Neural-network predictions for known or invented materials (not calculations)

Task: estimate the ML-r²SCAN+rVV10 result for a-Se-Te-Ge (32 at.% Te and 14 at.% Ge, balance Se) (remark: a learned potential made the glass).
Answer: formation energy per atom 0.0 eV atom⁻¹

Q: What does ML-r²SCAN+rVV10 give for amorphous titanium silicon calcium tantalum oxide (Si/(Ti+Si+Ca+Ta) = 0.17, Ca/(Ti+Si+Ca+Ta) = 0.12, Ta/(Ti+Si+Ca+Ta) = 0.07) (remark: a learned potential made the glass)?
A: The formation energy per atom is -3.2 eV atom⁻¹.

Q: What does ML-r²SCAN+rVV10 give for amorphous Sc47Ta29Hf24 oxide (remark: a learned potential made the glass)?
A: The formation energy per atom is -3.5 eV atom⁻¹.

Task: estimate the ML-r²SCAN result for a-N-Co-Zr-Mg (19 at.% Co, 9 at.% Zr and 9 at.% Mg, balance N) (remark: a learned potential made the glass).
Answer: formation energy per atom -0.4 eV atom⁻¹

Task: estimate the ML-r²SCAN+rVV10 result for amorphous C59H41 at 2.347 g/cm³ (remark: a learned potential made the glass).
Answer: formation energy per atom 0.2 eV atom⁻¹

Q: What does ML-r²SCAN give for Co-Mo metallic glass (33 at.% Mo, balance Co) (remark: a learned potential made the glass)?
A: The formation energy per atom is 0.2 eV atom⁻¹.

Q: What does ML-r²SCAN+rVV10 give for amorphous Al40Hf40Zr20 oxynitride with 15% N (remark: a learned potential made the glass)?
A: The formation energy per atom is -3.2 eV atom⁻¹.

Task: estimate the ML-r²SCAN+rVV10 result for a-Se-As-Sb (35 at.% As and 19 at.% Sb, balance Se) (remark: a learned potential made the glass).
Answer: formation energy per atom 0.0 eV atom⁻¹